Calculated results with some random noise added

approximate HSE06 predicts that the Ti-on-Hf substitution as a nearest neighbour of a single S atom replacing O in monoclinic HfO2 has a transition level above valence band (+4/+2) of 1.08 eV. approximate HSE06 gives B on Ge's site next to N on Ge's site in diamond-cubic Ge in Fd-3m a neutral binding energy of 0.49 eV.